Machine-learning estimates (not simulated directly):

Calculations on Be3Ni6Ge2Ir12 [Cmmm] with ML-DFT-r2SCAN yield a DOS spin polarization at EF of -12 %.
Calculations on cubic NaBi5Se8 [F-43m] with ML-r2SCAN+rVV10 and r2SCAN yield a largest effective transverse piezoelectric coefficient of a clamped film of 0.097 C m⁻².
Calculations on cubic Ni3Ga7 [Im-3m] with ML-DFT-r2SCAN yield a r.m.s. Fermi speed of 8.2 ×10⁵ m/s.
With ML-r2SCAN shifted to the HSE06 gap, we obtain for BaSrMgF6 [P-31c] an estimated absorption onset relative to the band gap of 0.237 eV.